Task: estimate the ML-HSE06 + SOC result for In0.875Al0.125As/Zn0.5625Cd0.4375S0.625Se0.375 on InAs(001) (remark: this method failed a lab check).
Answer: conduction band step from In₀.₈₇₅Al₀.₁₂₅As to Zn₀.₅₆₂₅Cd₀.₄₃₇₅S₀.₆₂₅Se₀.₃₇₅ 0.4 eV

Q: What does ML-r2SCAN+rVV10 with HSE06 band edges give for rhombohedral KTbS₂(101̄4)/cubic ScPtSb(110), fit 2 (remark: 4f levels left out)?
A: The valence band step from ScPtSb to KTbS₂ is -2.6 eV.